Estimated by a model fitted to DFT

{"formula": "β-Si3N4", "case": "Ca on Si's site next to a vacancy of Si", "xc": "ML-estimated HSE06", "pair binding energy for a Fermi level at mid-gap [eV]": -0.16}
{"formula": "diamond cubic Si", "case": "Ni on Si's site next to Pt on Si's site", "xc": "ML-predicted HSE06", "fixed-charge binding energy for Ni_Si(+1) + Pt_Si(+1) → Ni_Si–Pt_Si(+2) [eV]": 0.86}
{"formula": "bixbyite Y2O3", "case": "single C atom replacing O paired with Cd at a site normally held by Y at nearest-neighbour distance", "xc": "ML-estimated HSE06", "reaction energy gain for C_O(-1) + Cd_Y(-1) → C_O–Cd_Y(-2) [eV]": 0.45}
{"formula": "monoclinic HfO2", "case": "Fe on the Hf site paired with Si on the Hf site", "xc": "surrogate HSE06", "binding energy when E_F lies at the conduction band's bottom [eV]": -0.45}
{"formula": "4H-SiC", "case": "Au_C-H_i pair", "xc": "ML-predicted HSE06", "charge-neutral pair binding energy [eV]": 2.76}
{"formula": "Mo", "case": "B substituting Mo and migrating via a Mo vacancy, bcc", "xc": "ML-estimated r2SCAN", "migration energy [eV]": 1.41}
{"formula": "β-Ga2O3", "sg": "C2/m", "case": "one Sc atom in place of a host Ga atom and Ga at an interstitial site on neighbouring sites", "xc": "ML-estimated HSE06", "complex binding energy with E_F at mid-gap [eV]": 0.37}
{"formula": "θ-Al2O3", "case": "interstitial N as a nearest neighbour of S at a site normally held by O", "xc": "ML-predicted HSE06", "fixed-charge binding energy for S_O(0) + N_i(-1) → S_O–N_i(-1) [eV]": 0.11}
{"formula": "hafnon (HfSiO4)", "case": "1NN complex of a single Zn atom replacing Si with P on the Hf sublattice", "xc": "estimated HSE06", "binding energy associated with P_Hf(+1) + Zn_Si(-2) → P_Hf–Zn_Si(-1) [eV]": 1.52}
{"formula": "rock-salt MgO", "case": "N_O-Cl_i complex", "xc": "ML-predicted HSE06", "binding energy (positive if they attract) (N_O(+3) + Cl_i(+1) → N_O–Cl_i(+4)) [eV]": 0.49}
{"formula": "wurtzite ZnO", "case": "B at a Zn site next to a Zn vacancy", "xc": "ML-estimated HSE06", "complex binding energy for total charge 0 [eV]": 1.09}
{"formula": "monoclinic ZrO2", "case": "+1 state of Ni interstitial", "xc": "ML-estimated r2SCAN", "activation energy for migration [eV]": 2.5}